Properties predicted by machine learning (not first-principles results).

We ran ML-r2SCAN on orthorhombic In24Ga16Ge4Bi2P3 [Pnma] and found that its absorptive part of the interband relative permittivity at 0.75 eV is 87.

When the (100) surface of NiSO4 [Cmcm] is calculated with ML-r2SCAN, the E_SS − E_V (filled surface states) is 0.42 eV.

We ran ML-r2SCAN on LaAg2GaNi [I4mm] and found that its volume scaling exponent of the magnetic moment is 3.1.

We ran ML-r2SCAN on monoclinic Hf2PdPt [P2_1/m] and found that its elastic stiffness constant C44 is 83 GPa.

When tetragonal Ni2ScPt4Ga3 [P-4m2] is calculated with ML-r2SCAN, the localised surface plasmon Q factor (−ε_1/ε_2) for 633 nm light is 0.1.

When triclinic Si12F13NO8 [P-1] is calculated with ML-HSE06, the estimated minimum vertical gap between the valence and conduction bands is 4.3 eV.

We ran ML-r2SCAN+rVV10 with HSE06 band edges on the Zr(0001)/InF3(01-12) interface, fit 2 (remark: this method failed a lab check) and found that its p-type SBH is 6.3 eV.

We ran ML-r2SCAN+rVV10 on glassy AlSiBOxNy (Al:Si:B = 65:18:17, O:N = 64:36) (remark: a learned potential made the glass) and found that its mean bond length ⟨d⟩ is 1.76 Å.

We ran ML-r2SCAN on rhombohedral Cu2Fe3Zn [R-3m] and found that its max. atomic-sphere spin moment m_s is 2.8 Bohr magnetons.

When Y6Te5S [C2/m] is calculated with ML-r2SCAN+rVV10, the absorption cross section per particle volume (C_abs/V) for a small sphere immersed in water, 700 to 1350 nm is 10 μm²/μm³.

When hexagonal CsRbBa2AsP [P-6m2] is calculated with ML-HSE06, the sub-bandgap reflectance is 0.20.

When monoclinic W2FeBe2 [C2/m] is calculated with ML-r2SCAN, the inverse volume compressibility is 216 GPa.